Surrogate-model predictions

cubic TmTl(100)/cubic HfN(100) interface by ML-predicted r2SCAN+rVV10 → work of separation 2.24 J/m²
rhombohedral Ni3S2(21-31)/trigonal Mg3Sb2(10-11) interface by ML-predicted r2SCAN+rVV10 (remark: this method failed a lab check: work of separation) → work of separation 0.66 J/m²
orthorhombic FeAl6(001)/tetragonal CaZnF4(112) interface by ML-predicted r2SCAN+rVV10 (remark: this method failed a lab check: work of separation) → work of separation 1.23 J/m²
orthorhombic CaAg(010)/monoclinic HgCdO2(11-1) interface by ML-predicted r2SCAN+rVV10 (remark: this method failed a lab check: work of separation) → work of separation 2.42 J/m²
cubic MgAu(110)/orthorhombic Bi2SiO5(100) interface by ML-predicted r2SCAN+rVV10 (remark: this method failed a lab check: work of separation) → work of separation 1.72 J/m²
Fm-3m Pd(100) on Fm-3m Ca(100) by ML-predicted r2SCAN+rVV10 → work of separation 3.35 J/m²
cubic LiTl(100)/tetragonal Si3Ge(110) [diamond structure (100)] interface by ML-predicted r2SCAN+rVV10 (remark: this method failed a lab check: work of separation) → work of separation 1.65 J/m²
cubic LaZn(111)/rhombohedral Al2O3(01-12) interface by ML-predicted r2SCAN+rVV10 (remark: this method failed a lab check: work of separation) → work of separation 1.32 J/m²
hexagonal MoP(0001)/cubic TiW(100) [bcc (100)] interface by ML-predicted r2SCAN+rVV10 → work of separation 4.99 J/m²
tetragonal PbClF(001)/tetragonal BaTiO3(110) interface by ML-predicted r2SCAN+rVV10 → work of separation 0.57 J/m²
tetragonal MoO2(100)/rhombohedral BaSnF6(01-12) interface by ML-predicted r2SCAN+rVV10 (remark: this method failed a lab check: work of separation) → work of separation 0.66 J/m²
tetragonal Ni3P(110)/cubic LaSb(100) interface by ML-predicted r2SCAN+rVV10 → work of separation 1.71 J/m²
trigonal HfSe2(0001)/rhombohedral NaHoS2(10-11) interface by ML-predicted r2SCAN+rVV10 → work of separation 0.25 J/m²
hexagonal CdS(10-10)/tetragonal PbClF(001) interface by ML-predicted r2SCAN+rVV10 → work of separation 0.33 J/m²
P42/mnm FeGa3(001) on F-43m CdSe(100) by ML-predicted r2SCAN+rVV10 → work of separation 1.79 J/m²
hexagonal Hf5Ge3(10-10)/cubic SrTiO3(110) interface by ML-predicted r2SCAN+rVV10 (remark: this method failed a lab check: work of separation) → work of separation 2.71 J/m²
Bi2O3(010) (bismite type) with an Os(0001) overlayer by ML-predicted r2SCAN+rVV10 (remark: this method failed a lab check: a work of adhesion's change between two substrates) → work of separation 1.12 J/m²
RuO2(100) (rutile type) with a Bi(0001) overlayer by ML-predicted r2SCAN+rVV10 (remark: this method has passed no lab check, and failed one on pairs that react) → work of separation 0.76 J/m²
cubic CsHgF3(100)/hexagonal MgTe(10-10) interface by ML-predicted r2SCAN+rVV10 → work of separation 1.51 J/m²
tetragonal Ba2ZrO4(110)/rhombohedral CuInO2(01-12) interface by ML-predicted r2SCAN+rVV10 → work of separation 0.97 J/m²
hexagonal MoP(0001)/cubic TbHg(100) interface by ML-predicted r2SCAN+rVV10 → work of separation 3.83 J/m²
monoclinic TaSb2(20-1)/trigonal BaMg2As2(10-11) interface by ML-predicted r2SCAN+rVV10 (remark: this method failed a lab check: work of separation) → work of separation 0.66 J/m²
hexagonal Dy(10-10)/cubic ScNi2(100) interface by ML-predicted r2SCAN+rVV10 → work of separation 3.14 J/m²
Pnma TiB(210) on Pmn21 WTe2(001) by ML-predicted r2SCAN+rVV10 → work of separation 1.06 J/m²